Rough figures, taken from calculations and perturbed at random

wurtzite aluminum nitride [P6$_{3}$mc, no. 186], beryllium incorporated on the aluminum sublattice neighboring silicon incorporated on the aluminum sublattice | approximate HSE06 hybrid DFT | transition level above valence band (+1/0) 0.81 eV
InGaZnO4 [P2/m], Ga on Zn's site next to N on O's site, an ordered alloy | approximate HSE06 hybrid DFT | binding energy (positive if they attract) (Fermi level at mid-gap) -0.05 eV
monoclinic HfO2 [P21/c], Sc on Hf's site next to Ta on Hf's site | approximate HSE06 hybrid DFT | transition level above valence band (+1/0) 0.88 eV
beta-Si3N4 [P63/m], Al on Si's site next to B on Si's site | approximate HSE06 hybrid DFT (remark: the host may rearrange around Al_Si–B_Si(+1)) | binding energy (positive if they attract) (Al_Si(0) + B_Si(0) + h⁺ → Al_Si–B_Si(+1)) 0.94 eV
wurtzite zinc(II) oxide, diffusion of interstitial molybdenum, triply positive, unpaired electrons: 3 | approximate HSE06 hybrid DFT (remark: In r2SCAN a form with the displaced host atom further from the guest, or the host further rearranged, lies up to 0.2 eV below the lowest compact form) | migration barrier (within the (0 0 1) plane) 1.5 eV
2H-tungsten diselenide, nitrogen incorporated on the selenium sublattice neighboring a selenium vacancy | approximate HSE06 hybrid DFT | binding energy (positive if they attract) (N_Se(0) + v_Se(0) + h⁺ → N_Se–v_Se(+1)) 1.38 eV
4H-silicon carbide [P6$_{3}$mc, no. 186], scandium incorporated on the silicon sublattice neighboring a silicon-on-carbon antisite | approximate HSE06 hybrid DFT (remark: Sc_Si–Si_C(+4) may not be converged) | transition level above valence band (+4/+3) -0.19 eV
alpha-Al2O3 [R-3c], Ca on Al's site next to Ga on Al's site | approximate HSE06 hybrid DFT (remark: some electrons of Ca_Al–Ga_Al(-3) may be the host's own) | transition level above valence band (-1/-3) 7.64 eV
diamond cubic silicon [Fd$\bar{3}$m, no. 227], substitutional boron atom neighboring a substitutional platinum atom | approximate HSE06 hybrid DFT | transition level above valence band (+1/0) 0.1 eV
hexagonal gallium(III) nitride, native nitrogen interstitial | approximate HSE06 hybrid DFT | transition level above valence band (+2/+1) 0.2 eV
zinc-blende aluminum arsenide, carbon incorporated on the arsenic sublattice neighboring an arsenic vacancy | approximate HSE06 hybrid DFT | binding energy (positive if they attract) (Fermi level at mid-gap) 0.49 eV
zinc-blende InP [F-43m], Se on P's site next to a vacancy of P | approximate HSE06 hybrid DFT (remark: the host may rearrange around Se_P–v_P(0)) | binding energy (positive if they attract) (Se_P(+1) + v_P(-1) → Se_P–v_P(0)) 0.65 eV
bromellite (beryllia), boron incorporated on the beryllium sublattice | approximate HSE06 hybrid DFT | transition level above valence band (-1/-3) 8.54 eV
zinc-blende ZnS, diffusion of interstitial germanium, doubly positive | approximate r2SCAN meta-GGA (remark: The lowest form's or the saddle's largest moves, in the smaller cell and then in HSE06, add up to over 0.8 Å, so HSE06's value is less sure) | migration barrier (in all three dimensions) 0.79 eV
2H-molybdenum disulphide [P6$_{3}$/mmc, no. 194], oxygen incorporated on the sulfur sublattice neighboring titanium incorporated on the molybdenum sublattice | approximate HSE06 hybrid DFT | binding energy (positive if they attract) (between neutral defects) 0.51 eV
α-quartz SiO2 [P3221], Zr on Si's site next to Zr on Si's site | approximate HSE06 hybrid DFT | binding energy (positive if they attract) (Zr_Si(0) + Zr_Si(0) + h⁺ → Zr_Si–Zr_Si(+1)) 0.45 eV
beta-gallium(III) oxide, magnesium incorporated on the gallium sublattice neighboring sulfur incorporated on the oxygen sublattice | approximate HSE06 hybrid DFT | transition level below conduction band (+1/-1) 2.09 eV
zinc-blende gallium(III) arsenide [F$\bar{4}$3m, no. 216], arsenic-on-gallium antisite neighboring nitrogen incorporated on the arsenic sublattice | approximate HSE06 hybrid DFT | binding energy (positive if they attract) (Fermi level at the conduction band's bottom) 1.05 eV
anatase titania, yttrium incorporated on the titanium sublattice neighboring yttrium incorporated on the titanium sublattice | approximate HSE06 hybrid DFT | transition level above valence band (-1/-2) 1.12 eV
zinc-blende Si$_{0.5}$Ge$_{0.5}$, arsenic incorporated on the silicon sublattice neighboring antimony incorporated on the silicon sublattice, modeled as an ordered alloy | approximate HSE06 hybrid DFT | binding energy (positive if they attract) (between neutral defects) -0.27 eV
cubic yttria [Ia$\bar{3}$, no. 206], fluorine incorporated on the oxygen sublattice neighboring hafnium incorporated on the yttrium sublattice | approximate HSE06 hybrid DFT | binding energy (positive if they attract) (F_O(+1) + Hf_Y(+1) → F_O–Hf_Y(+2)) -0.15 eV
zinc-blende ZnTe, diffusion of interstitial aluminum, triply positive | approximate r2SCAN meta-GGA (remark: In r2SCAN a form with the displaced host atom further from the guest, or the host further rearranged, lies up to 0.5 eV below the lowest compact form) | migration barrier (in all three dimensions) 1.27 eV
zinc-blende CdTe [F-43m], P on Te's site next to a vacancy of Te | approximate HSE06 hybrid DFT (remark: the host may rearrange around P_Te–v_Te(-1)) | transition level above valence band (+1/-1) 0.94 eV